Estimates, from a fitted model

ML-estimated Debye temperature [K]:
Sn8Cu4Sm | 249
AsCuNd | 310
BaP | 223
InNa2P2 | 285
AuAs2La | 242
Ir0.58Rh0.108V0.252Se2 (No. 205) | 287
Ga4SrBe | 355
Li0.6Co0.4Ni0.6O2 | 480
TlSi6N3H2O7 | 425
Ni3Ge2S2 (No. 166) | 327
CoGeMo | 422
Te2Pd0.87Au0.13 | 207
ReTb2NaO6 | 392
Mn2SrBa2As2O2 | 244
Nd2CZnO6 (No. 14) | 411
Sn5Ni3Ce2 | 254
Sb8S7 | 207
Sm2GePt3 | 252
BCCeNi | 403
CrNb3O6 | 524
TbAsPt | 241
Fe3Gd2Si5 | 437
Au0.37Pt0.63Te2 (No. 164) | 190
CuLaPO | 346
SmMn2Si1.7Ge0.3 | 426
AgPd2Se3.49S0.51 | 189
Sr2BaSe2O | 234
RhScSe | 308
Bi2Sr | 148
MgSiDy | 369
Tl2Rh3 | 231
AgCu3La5 | 162